Machine-learning estimates, not calculations

Q: What does surrogate r2SCAN+rVV10 give for Pm-3m BaNbO3(110) on Pm-3m MgAu(111)?
A: The ideal work of separation (W_sep) is 1.2 J m-2.

Q: What does surrogate r2SCAN+rVV10 give for Cd(0001) on Al2SiO5(001) (andalusite structure) (remark: this method failed a lab check: a work of adhesion's change between two substrates)?
A: The separation work is 0.52 J m-2.